Machine-learning estimates, not calculations

Crystal  System  Theory  Binding energy (positive if they attract) (v_O(-1) + K_i(+1) → v_O–K_i(0)) [eV]
θ-Al2O3  complex of the oxygen vacancy and an extra, interstitial potassium atom  ML-predicted HSE06  1.59